# ML estimates for materials that may not exist

Calculations on Bi2ZnF8 in C2/m with ML-DFT-r2SCAN yield a m*<sub>DOS</sub> (electrons) of 1.7 m₀.

With ML-DFT-r2SCAN, we obtain for the potassium rubidium copper oxide K<sub>2</sub>Rb<sub>4</sub>Cu<sub>3</sub>O<sub>6</sub> in #12 a vibrational Helmholtz free energy at 50 K of 40 meV atom⁻¹.

Calculations on RbZrCdPdF<sub>11</sub> in #14 with ML-DFT-r2SCAN yield a Debye temperature Θ<sub>D</sub> based on the mean phonon frequency ⟨ω⟩ of 515 K.

With ML-r2SCAN + spin-orbit coupling, we obtain for TeAs2Se4 in R-3m a k-linear conduction-band spin-splitting coefficient of 0.000 eV Å.

With ML-r2SCAN+rVV10, we obtain for F-43m CuBr(110) on I4/m Ga2Te5(101) an interface dipole of 0.3 eV.

Calculations on NbNi2Ga in Pmmn with ML-DFT-r2SCAN yield a compressional wave velocity of 5.5 km s⁻¹.

With ML-DFT-r2SCAN, we obtain for the niobium titanium indium nitride NbTi<sub>2</sub>InN in #123 an elastic stiffness C13 of 113 GPa.

Calculations on the gallium chromium sulfide GaCrS<sub>3</sub> in #62 with ML-DFT-r2SCAN yield a vibrational Helmholtz free energy at 298 K of 9 meV atom⁻¹.

Calculations on the (121) surface of HfRhBi intermetallic in #62 with ML-DFT-r2SCAN yield a mean tensile surface stress (τ<sub>11</sub> + τ<sub>22</sub>)/2 of 2.2 N/m.

Calculations on AgPd2Se4 in Fd-3m with ML-DFT-r2SCAN yield an imaginary part of the dielectric constant due to interband transitions at 1 eV of 17.

Calculations on the (101) surface of barium calcium silicide BaCaSi in #62 with ML-DFT-r2SCAN yield a mean tensile surface stress (τ<sub>11</sub> + τ<sub>22</sub>)/2 of 0.5 N/m.

With ML-r2SCAN shifted to the HSE06 gap, we obtain for PdSeS<sub>2</sub> in #53 a static electronic birefringence of 0.6.

Calculations on NbCo9Si2Mo2 in P42/mmc with ML-DFT-r2SCAN yield an imaginary part of the dielectric constant due to interband transitions at 1.25 eV of 44.

Calculations on the strontium lanthanum tantalum nitride Sr<sub>2</sub>LaTaN<sub>4</sub> in #31 with ML-DFT-r2SCAN yield a vibrational Helmholtz free energy at 1000 K of -286 meV atom⁻¹.

Calculations on CuZn(110) bonded to MoB(110) (α-MoB structure) with ML-r2SCAN+rVV10 (remark: this method failed a lab check) yield a W<sub>ad</sub> (capped at 2γ_metal) of 3.2 J/m2.

With ML-DFT-r2SCAN, we obtain for the manganese tin selenide Mn<sub>3</sub>Sn<sub>2</sub>Se<sub>2</sub> in #166 a compressional wave velocity of 3.6 km s⁻¹.

Calculations on the cobalt platinum germanide Co<sub>5</sub>Pt<sub>6</sub>Ge in #164 with ML-DFT-r2SCAN yield a largest atomic magnetic moment of 2.2 Bohr magnetons.

With ML-DFT-r2SCAN, we obtain for Ba<sub>4</sub>YMg<sub>14</sub>ZnRuO<sub>22</sub> in #1 a hole effective mass along the c axis of 14 m₀.

Calculations on the thallium aluminum arsenide TlAl<sub>2</sub>As<sub>3</sub> in #9 with ML-r2SCAN+rVV10 yield a vibrational Helmholtz free energy at 600 K of -147 meV atom⁻¹.

Calculations on Sr<sub>2</sub>Fe<sub>3</sub>O<sub>3</sub>S<sub>2</sub> in #55 (at 300 kelvin) with ML-DFT-r2SCAN yield a lattice thermal conductivity κ<sub>l</sub> in the c direction of 2.1 W m-1 K-1.

With ML-DFT-r2SCAN, we obtain for TiNi<sub>2</sub>Zn intermetallic in #225 an imaginary part of the dielectric constant due to interband transitions at 0.75 eV of 36.

Calculations on Hf3TaSi5Pt4Rh2 in Cmc21 with ML-DFT-r2SCAN yield an unscreened free-carrier plasma energy ħω_p of 2.2 eV.

Calculations on the barium palladium zinc hydride Ba<sub>2</sub>Pd<sub>6</sub>ZnH in #166 with ML-DFT-r2SCAN yield an imaginary part of the dielectric constant due to interband transitions at 2 eV of 19.

With ML-r2SCAN+rVV10, we obtain for C12H14Br2CdN2 in P-1 an estimated band gap including spin-orbit coupling of 3.3 eV.